# Neural-network predictions (not calculations)

- LaSnPO(01-15) (space group R-3m): ML-r2SCAN mean of the two principal surface stresses (tension positive) 0.60 N/m
- ZrAuGa(110) (space group F-43m): ML-r2SCAN mean of the two principal surface stresses (tension positive) 1.41 N/m
- Hf<sub>3</sub>S<sub>3</sub>N<sub>2</sub>(010) (space group Cm): ML-r2SCAN mean of the two principal surface stresses (tension positive) 0.72 N/m
- Sr2LuSbO6 (space group I4/m), (100) surface: ML-r2SCAN mean of the two principal surface stresses (tension positive) 0.62 N/m
- NiPbF6 (space group R-3), (11-20) surface: ML-r2SCAN+U mean of the two principal surface stresses (tension positive) 0.27 N/m
- Zn<sub>7</sub>PdSi<sub>8</sub>(-111) (space group P-1): ML-r2SCAN mean of the two principal surface stresses (tension positive) 1.04 N/m
- Y<sub>4</sub>Pd<sub>4</sub>P<sub>3</sub>(20-1) (space group C2/c): ML-r2SCAN mean of the two principal surface stresses (tension positive) 0.98 N/m
- InAlO<sub>3</sub>(10-10) (space group P6<sub>3</sub>/mmc): ML-r2SCAN mean of the two principal surface stresses (tension positive) 1.62 N/m
- sodium arsenide(140) (space group Pnma): ML-r2SCAN mean of the two principal surface stresses (tension positive) 0.35 N/m
- AlZn2O4 (space group I41/amd), (101) surface: ML-r2SCAN mean of the two principal surface stresses (tension positive) -0.70 N/m
- Ca<sub>2</sub>La<sub>2</sub>CoTe<sub>2</sub>O<sub>12</sub>(01-12) (space group R-3): ML-r2SCAN+U mean of the two principal surface stresses (tension positive) 0.34 N/m
- K<sub>3</sub>Tl<sub>9</sub>Bi<sub>4</sub>S<sub>12</sub>(010) (space group P-1): ML-r2SCAN+rVV10 mean of the two principal surface stresses (tension positive) 0.12 N/m